# ML estimates for known or invented materials

Crystal, Symmetry, System, Functional, Adsorption energy of H by RPBE [eV]
CaPd6Bi, P4/mmm, (100) surface, ML-RPBE, -0.48